barium manganate(V) (Ba3Mn2O8) (R-3m), (0001) surface plane | an ML model of the study of adsorption in HSE06 (starting from r2SCAN's structures) | adsorption energy of H2O by HSE06: -0.7 eV
In0.125Ga0.875As0.625Sb0.375/In0.5625Al0.4375As on GaAs(110) | ML-HSE06 + spin-orbit coupling (remark: this method failed a lab check) | hole barrier from the first layer into the second: 0.6 eV
non-crystalline P-Fe-B (36 at.% Fe and 3 at.% B, balance P) | ML-DFT-r2SCAN (remark: a learned potential made the glass) | density: 5.2 g/cm³
Mg3Fe9O20 (I4132) | ML-r2SCAN+U | estimated band gap: 0.0 eV
non-crystalline SiPON (38.9 at.% Si, 2 at.% P, 11.2 at.% O and 47.8 at.% N) | ML-r2SCAN+rVV10 (remark: a learned potential made the glass) | formation energy: -1.3 eV/atom
hexagonal tungsten carbide (11-20)/tetragonal CuBSe2 (110) | ML-r2SCAN+rVV10 with HSE06 band edges (remark: this method failed a lab check) | electron barrier: 1.5 eV
bilayer CoFeSe4 | ML-r2SCAN+rVV10 (remark: this method failed a lab check) | work of separation: 0.58 J/m²
tetragonal Ta2Ni (101)/trigonal lanthanum oxide (0001), coincidence cell 2 | ML-r2SCAN+rVV10 with HSE06 band edges (remark: this method failed a lab check) | electron barrier: 1.3 eV
non-crystalline aluminum potassium silicon magnesium oxide (K/(Al+K+Si+Mg) = 0.15, Si/(Al+K+Si+Mg) = 0.11, Mg/(Al+K+Si+Mg) = 0.07) | ML-r2SCAN+rVV10 (remark: a learned potential made the glass) | formation energy: -3.1 eV/atom
KLuMg6S8 (R-3m) | ML-DFT-r2SCAN | electronic permittivity by r2SCAN: 4.3
Tl3In on amorphous HfO2 with 7 O/nm² between them | ML-DFT-r2SCAN (remark: a learned potential made the glass; this method failed a lab check) | effective work function: 5.1 eV
amorphous Si90Mg10 oxide | an ML model of a learned potential | density: 2.2 g/cm³
Ba10P10Pd3Pt (P2/m), V_Ba× defect, at the Ba-rich extreme | ML-r2SCAN+rVV10 | formation energy: 4.1 eV
Pm-3m Ca3SnO(100) on P4/mmm Ba2Nb5O9(001) | ML-r2SCAN+rVV10 (remark: this method failed a lab check) | work of separation: 1.7 J/m²
PBr4 (Fd-3m), (331) surface plane | ML-r2SCAN+rVV10 | surface energy: 0.1 J/m2
Na4Tl4Cu4I3Cl21 (C2), (001) surface | ML-r2SCAN+rVV10 | ionization energy: 7.0 eV